Estimates, from a fitted model

For each compound: ML-estimated atomic volume [Å³ per atom]; ML-estimated energy of formation [eV atom⁻¹]; ML-estimated compression modulus [gigapascals]; ML-estimated melting point [K]
H9AuBr2NCl7 is 17.59 -0.53 10.8 302
Y(TeO3)F (P21/c) is 14.85 -2.72 55 1322
Cu2NiWO6 is 10.83 -1.47 136 1481
RbHoW1.4Mo0.6O8 is 13.90 -2.64 96 1455
K3CuO (Pm-3m) is 30.1 -0.67 17.8 731
Ca2La2CoW2O12 is 12.48 -2.88 137 1838
Ta7Al4C4 is 14.04 -0.54 219 2503
NaGa2As4O16 is 14.20 -1.62 47.1 1020
YRhO3 is 11.33 -2.50 195 2025
Cd4P3C3N3O13 is 12.79 -1.58 52 1098
SmCsSiSe4 is 30.7 -1.47 21.7 1306
Be5Ag8B6O18 is 10.73 -1.96 106 1270
CuH3OCl is 11.93 -0.78 20.8 459
C4ClH4N2O3Rb is 12.85 -0.68 11.6 525
Pt7C16I6 is 20.7 0.26 31.2 984
Sn0.8Pb0.2O2 (P42/mnm) is 12.12 -1.77 193 1872
Tb4In3C4 is 18.31 -0.45 96 1750
Hg7H12Br2 is 16.30 0.04 18.6 392
LiPr2MnO6 is 11.43 -2.92 129 1803
LaReB4 is 11.41 -0.56 212 2495
Rb3In2As3 (Cmce) is 33.7 -0.50 22.3 1011
AlAs3N3Cl9 is 26.0 -0.67 10.2 345
Rb2Sr(SeO3)2 is 18.39 -1.88 33.0 1066
Mo6HSe8 is 19.87 -0.55 51 1282